Values estimated by a neural network for known or invented materials

formula	symmetry	system	method	result
BaGa5	P6/mmm	(21-32) surface	ML-r2SCAN+rVV10	work function 3.56 eV
triclinic AuGe2MgO8Sc	P-1, No. 2	at 300 K	ML-r²SCAN	isotopically pure lattice thermal conductivity 5.8 W/(m K)